{"formula": "Sn5MgY2CaBa3O18", "sg": "P21/m", "case": "(012) facet", "xc": "ML-DFT (r2SCAN)", "surface energy [J/m^2]": 1.16}
{"formula": "BaMnSc2S5", "sg": "I-4m2", "xc": "ML-r2SCAN and r2SCAN+rVV10", "electronic contribution to the dielectric constant": 6.71}